cubic TiC(100) on tetragonal ZnSnAs2(110), lattice match 2 / ML-r2SCAN+rVV10 / interface dipole potential: 0.03 eV
hexagonal Cd(0001) on orthorhombic Na2PtO2(011) / ML-r2SCAN+rVV10 / interface dipole potential: 2.04 eV
antifluorite Mg2Si(111) on hexagonal CdSe(10-10) / ML-r2SCAN+rVV10 / interface dipole potential: -1.61 eV
trigonal GeO2(10-11) on rhombohedral Al2O3(0001) / ML-r2SCAN+rVV10 / interface dipole potential: 1.44 eV
bcc V(100) on orthorhombic PbZrO3(001) / ML-r2SCAN+rVV10 / interface dipole potential: 1.23 eV
trigonal TiTe2(0001) on tetragonal Sr2ZnN2(001) / ML-r2SCAN+rVV10 / interface dipole potential: 3.15 eV
hexagonal WS2(0001) on tetragonal Cu2HgSiTe4(103) / ML-r2SCAN+rVV10 / interface dipole potential: -0.26 eV
I-42d SiO2(110) on Fm-3m CeO2(111) / ML-r2SCAN+rVV10 / interface dipole potential: 3.17 eV
monoclinic Cu2GeSe3(010) on rhombohedral RbLuS2(0001) / ML-r2SCAN+rVV10 / interface dipole potential: 3.17 eV
cubic SrF2(111) on rhombohedral Ba2BiSbO6(11-20) / ML-r2SCAN+rVV10 / interface dipole potential: -0.31 eV
rock-salt MgO(100) on α-Cr2O3(0001) / ML-r2SCAN+rVV10 / interface dipole potential: -0.64 eV
Fm-3m BaO(100) on C2/c Bi2Se3O10(110) / ML-r2SCAN+rVV10 / interface dipole potential: -2.01 eV
rhombohedral AlF3(01-12) on orthorhombic Ca3VN3(100) / ML-r2SCAN+rVV10 / interface dipole potential: 2.49 eV
P21/m Pt6Si5(001) on I41/amd CaCrO4(100) / ML-r2SCAN+rVV10 / interface dipole potential: -0.26 eV
matlockite-type PbBrF(001) on tetragonal ZrO2(001) / ML-r2SCAN+rVV10 / interface dipole potential: -0.19 eV
tetragonal FeGa3(111) on cubic BaSnO3(100) / ML-r2SCAN+rVV10 / interface dipole potential: 0.39 eV